Estimated by a model fitted to DFT

estimated r2SCAN+rVV10 predicts that A15 Nb3Te (111)/rhombohedral Bi2Se3 (0001) (remark: this method failed a lab check: work of separation) has an ideal work of separation of 2.38 J/m2.

estimated r2SCAN+rVV10 predicts that orthorhombic Zr3AlN (001)/cubic Ir (110) has an ideal work of separation of 5.49 J/m2.